ScPt₂ZnGa₂ [#63]; ML-r²SCAN; ε_2^inter(5 eV) 8.6
Ca₁₂Ag₂P₅Pd₅ [#65]; ML-r²SCAN; ε_2^inter(5 eV) 5.02
Y₂Cu₄InGe₃ [#115]; ML-r²SCAN; ε_2^inter(5 eV) 8.5
Sc₄AuRh₅ [#123]; ML-r²SCAN; ε_2^inter(5 eV) 13.3
NiPtS₄ [#12]; ML-r2SCAN+rVV10; ε_2^inter(5 eV) 5.45
Nb₄OsCo₃ [#47]; ML-r²SCAN; ε_2^inter(5 eV) 14.3
Ti₃Zr₃TaN₈ [#166]; ML-r²SCAN; ε_2^inter(5 eV) 6.84
Y₃MgAu₃In₂ [#38]; ML-r²SCAN; ε_2^inter(5 eV) 6.27
Ca₃Pd₂Hf₄ [#12]; ML-r²SCAN; ε_2^inter(5 eV) 5.75
Mn₂CoAlFe [#123]; ML-r²SCAN; ε_2^inter(5 eV) 7.20
Sr₃Mn₄Bi₄ [#71]; ML-r²SCAN; ε_2^inter(5 eV) 7.34
La2NiGeN [P21/m]; ML-r²SCAN; ε_2^inter(5 eV) 7.62
Nb₃Al₂Hg₃S₉ [#187]; ML-r2SCAN+rVV10; ε_2^inter(5 eV) 9.2
ScZr₃Mo₈ [#160]; ML-r²SCAN; ε_2^inter(5 eV) 12.4
CuMg15 [P-6m2]; ML-r²SCAN; ε_2^inter(5 eV) 0.581
YPtPdGe2 [I-4m2]; ML-r²SCAN; ε_2^inter(5 eV) 7.94